C19H15BrN2O (space group P-1) by ML-r2SCAN with spin–orbit coupling -> spin splitting ΔEVB 0.00 meV
BaB5O7F3 (space group Cmc21) by ML-r2SCAN with spin–orbit coupling -> spin splitting ΔEVB 0.26 meV